# ML estimates for real and hypothetical materials (not first-principles results)

compound  symmetry  method  atomisation energy per atom including spin-orbit effects [eV atom⁻¹]
tetragonal AgIn6Se  P4/mmm  ML-DFT (r2SCAN)  2.43